Surrogate-model predictions

monoclinic HfO2, Ca on Hf's site next to interstitial N by ML-HSE06 (remark: shallow levels aren't counted) => transition level above valence band (+3/+1) 0.55 eV
4H-SiC (space group P63mc), F-on-C substitution immediately neighbouring the F_C substitutional defect by estimated HSE06 => complex binding energy for total charge -1 2.27 eV